# A fitted model's guesses for known or invented materials

Q: What does ML-r2SCAN meta-GGA give for tetragonal PtGa4Co in I4/mcm?
A: The imaginary dielectric function ε_2 (interband only) at 1 eV is 41.3.

Q: What does ML-r2SCAN meta-GGA give for Ti6CuGa in P3m1?
A: The imaginary part of the relative permittivity at 633 nm is 22.7.

Task: estimate the ML-r2SCAN+rVV10 result for cubic cesium hexafluorostannate(IV) (Cs2SnF6) in Fm-3m (at 300 K).
Answer: median MFP of heat-carrying phonons 6.2 nm

Task: estimate the ML-r2SCAN meta-GGA result for orthorhombic Rh2IrIn3 in Cmmm.
Answer: reflectivity at 550 nm 47.5 %

Task: estimate the ML-r2SCAN+rVV10 result for monoclinic C8H18N4O5 in C2.
Answer: estimated direct band gap with SOC 4.61 eV

Q: What does ML-r2SCAN+rVV10 shifted to the HSE06 gap give for triclinic Pb14H24Co2O18 in P-1?
A: The direct contribution to the absorption coefficient at 589 nm is 0.0 per μm.

Task: estimate the ML-r2SCAN meta-GGA result for monoclinic AlSb7H8O16 in Cc.
Answer: vibrational free energy at 1000 K -140 meV atom⁻¹

Q: What does ML-r2SCAN with HSE06 band edges give for a Mo3Ge contact on AlGaN2(0001) (remark: this method failed a lab check)?
A: The hole Schottky barrier is 2.60 eV.

Task: estimate the ML-r2SCAN+rVV10 result for triclinic RaAsSe2F in P-1.
Answer: E(VB) − E(VB−1) 0.027 eV

Q: What does ML-r2SCAN meta-GGA give for tetragonal SbO(PO4) in P4/n?
A: The bulk modulus under hydrostatic loading is 69 GPa.

Task: estimate the ML-r2SCAN meta-GGA result for neutral V_Ir in orthorhombic Ag2Ir3Nb9 in Cmcm (Ir-rich).
Answer: formation energy without structural relaxation 3.90 eV

Q: What does ML-r2SCAN meta-GGA give for tetragonal LuIn8Ag4 in I4/mmm?
A: The dip reflectance is 73.3 %.

Q: What does ML-r2SCAN meta-GGA give for orthorhombic NbZrNiCu in Amm2?
A: The real permittivity ε′ at 633 nm is -1.2.

Task: estimate the ML-r2SCAN meta-GGA result for V2MnZnIr2Sc2 in R3.
Answer: universal elastic anisotropy index 0.98

Task: estimate the ML-r2SCAN+rVV10 result for monoclinic Cr2PdBi2 in C2/m.
Answer: absolute spin polarisation at the Fermi level 0.8 %

Task: estimate the ML-r2SCAN+rVV10 result for rhombohedral BaY2ZrSiS9 in R3.
Answer: 12 component of the elastic stiffness tensor in Voigt notation 39 GPa